Please note that all values here are machine-learned estimates of the indicated method's results, not actual calculations or measurements. Some random noise has been added.

Checked the ML-predicted HSE06 binding energy of the added interstitial for a dopant-vacancy complex of composition Al2V in diamond cubic elemental silicon after capturing hafnium at an interstitial site (remark: all defects neutral) and got 2.2 eV.
Checked the ML-predicted HSE06 binding energy of the complex for neutral defects (energy cost of separating the pair) for the O_Se-Ti_i associate in zinc-blende ZnSe (F-43m) and got 1.2 eV.
The short answer is that the ML-predicted HSE06 pairing energy (neutral defects, positive = bound) for Cu replacing B neighboring the S interstitial in zinc-blende boron arsenide is 1.7 eV.
For the (Cr_i + Se_C) complex in zinc-blende SiC, we find the ML-predicted HSE06 binding energy for neutral defects (positive if bound) to be 0.4 eV.
Result for the Scᵢ-Li_Ga complex in GaN (gallium nitride), ML-predicted HSE06 level, binding energy (positive if they attract) (between neutral defects): 6.3 eV.
For the binding energy Eb (energy released on pairing) for neutral defects for a Co–Mn defect pair (Co_Si–Mn_Si) in diamond cubic elemental silicon, the ML-predicted HSE06 value is about 1.4 eV.
For a system consisting of the complex formed by Sc in an interstitial position and Bi on the N site (Sc_i–Bi_N) in h-boron nitride (P63/mmc), the ML-predicted HSE06 Eb for neutral pair from neutral constituents (> 0 is attractive) is 0.5 eV.
Based on ML-predicted r2SCAN, the dopant segregation energy (best interface site relative to the semiconductor interior, negative if the interface is preferred) for an interface between amorphous Ta0.8Zr0.2O2.4 and SiGe3(001) containing boron at a site normally held by Si (remark: an idealized interface; a learned potential made the glass) is estimated at about -0.3 eV.
The value we adopt for the ML-predicted r2SCAN work of separation (relaxed separated slabs minus the joined interface, per unit area, with the impurity on its preferred side) of titanium nitride (001) on platinum silicide (011) with a sheet density of 1.1e15 titanium atoms per cm² between them (remark: not checked against measurements) is 2.80 J m-2.
ML-predicted HSE06 predicts the binding energy (positive if they attract) (between neutral defects) for F on O's site next to interstitial vanadium in tetragonal SrTiO3 (I4/mcm) to be about 0.1 eV.
Entry for the tellurium-on-Se substitution paired with one vanadium atom adsorbed on the sheet at nearest-neighbour distance in ML molybdenum diselenide (remark: all defects neutral): ML-predicted HSE06 pair binding energy = -0.57 eV.
The interface segregation energy (lowest-energy interface site minus semiconductor bulk site) for a single copper interstitial placed at the tantalum digermanide (CrSi2 type)-on-germanium(111) interface (remark: an idealized interface), according to ML-predicted r2SCAN, is -1.44 eV.
The table lists the ML-predicted HSE06 binding energy of the added interstitial for the Nb_i defect added to a single Be2V defect in α-Ge (remark: all defects neutral) as 2.52 eV.
